RuO2 (100) with an Ag (111) overlayer
functional: ML-r2SCAN+rVV10
remark: this method failed a lab check
ideal work of separation: 1.25 J m-2

Hf-terminated SrHfO3 (010) with a Sr (111) overlayer
functional: ML-r2SCAN+rVV10
remark: this method failed a lab check
ideal work of separation: 1.41 J m-2

Mo2C (111) with a Be (0001) overlayer
functional: ML-r2SCAN+rVV10
remark: this method failed a lab check
ideal work of separation: 3.19 J m-2

MoSi-terminated Mo3Si (001) with a Be (0001) overlayer
functional: ML-r2SCAN+rVV10
remark: this method failed a lab check
ideal work of separation: 3.44 J m-2

Nb2O5 (110) with a Pd (001) overlayer
functional: ML-r2SCAN+rVV10
remark: this method failed a lab check
ideal work of separation: 1.18 J m-2

B-terminated MoB2 (0001) with a CoAl (110) overlayer
functional: ML-r2SCAN+rVV10
remark: this method failed a lab check
ideal work of separation: 3.86 J m-2

YAlO3 (001) with a CuAu (101) overlayer
functional: ML-r2SCAN+rVV10
remark: this method failed a lab check
ideal work of separation: 1.11 J m-2

rutile-type SiO2 (110) with a Sr (111) overlayer
functional: ML-r2SCAN+rVV10
remark: this method failed a lab check
ideal work of separation: 1.78 J m-2

ZnO (10−10) with a Ga (010) overlayer
functional: ML-r2SCAN+rVV10
remark: this method failed a lab check
ideal work of separation: 1.42 J m-2

Ag(001) on SrMoO4(001) (scheelite structure)
functional: ML-r2SCAN+rVV10
remark: this method failed a lab check
ideal work of separation: 0.52 J m-2

CoO-terminated PtCoO2 (01−11) with a Rh (001) overlayer
functional: ML-r2SCAN+rVV10
remark: this method failed a lab check
ideal work of separation: 2.97 J m-2

Sr-terminated SrHfO3 (101) with an Al (001) overlayer
functional: ML-r2SCAN+rVV10
remark: this method failed a lab check
ideal work of separation: 1.20 J m-2

MgTiO3 (10−14) with a Rh (111) overlayer
functional: ML-r2SCAN+rVV10
remark: this method failed a lab check
ideal work of separation: 1.26 J m-2

VN (001) with a TiN (001) overlayer
functional: ML-r2SCAN+rVV10
remark: this method failed a lab check
ideal work of separation: 1.30 J m-2

Ca(111) on NiSi(111) (MnP structure)
functional: ML-r2SCAN+rVV10
remark: this method failed a lab check
ideal work of separation: 2.51 J m-2

WB (112) with a RuAl (110) overlayer
functional: ML-r2SCAN+rVV10
remark: this method failed a lab check
ideal work of separation: 4.40 J m-2